Surrogate-model predictions for materials that may not exist (not calculations).

Calculations on TiAl (101) deposited on GeO2 (110) (rutile structure) with ML-r²SCAN+rVV10 with HSE06 band edges yield an electron Schottky barrier of 0.48 eV.

Calculations on a-Hf56B36N8 (ρ = 3.098 g/cm³) with ML-r²SCAN+rVV10 (remark: a learned potential made the glass) yield a formation energy E_f of -0.27 eV atom⁻¹.

Calculations on IrBe2 in Fm-3m with ML-DFT-r2SCAN yield an electrical resistivity at 300 K of 10.9 μΩ cm.

With ML-DFT-r2SCAN, we obtain for SrY2PtO5 in P4/mbm a bulk modulus B_0 of 146 GPa.

With ML-r²SCAN+rVV10, we obtain for KNbTe2 in P21/m a shear elastic modulus of 24.6 GPa.

With an ML model of a dielectric-dependent hybrid+SOC, we obtain for the β-AlGaO3/β-(AlxGa1−x)2O3 (x = 0.75) interface (substrate: β-Ga2O3(001)) (remark: this method failed a lab check) a CBM of the second layer relative to the first layer of 0.37 eV.

Calculations on amorphous 35.1Nb2O5-45.9TiO2-18.9SiO2 (mol%) with ML-r²SCAN+rVV10 (remark: a learned potential made the glass) yield a dens. of 3.92 g/cm³.

With ML-DFT-HSE06, we obtain for CaYV2O6 in Pc an ε_inf of 5.92.

With ML-r²SCAN with HSE06 band edges, we obtain for Se on As's site in ZnAs2 in P43212 (remark: further charges may be stable) a donor level (1+/0) above E_v of 1.26 eV.

Calculations on the (102) face of TaVNb in P4/nmm with ML-DFT-r2SCAN yield a surface energy of 2.48 J m⁻².

Calculations on CaBe12Cd7Sn14P32 in I-42d with ML-r²SCANh yield an estimated energy band gap of 1.80 eV.

With ML-r²SCAN+rVV10, we obtain for MgZn2Co4O9 in I-42d a conduction-band effective mass of 1.07 m_e.